1. Y-Fe-Sn compound Y3Fe2Sn4 (space group C2/m, No. 12), (0 0 1)-oriented surface: ML-DFT (r2SCAN) surface energy 0.92 J/m²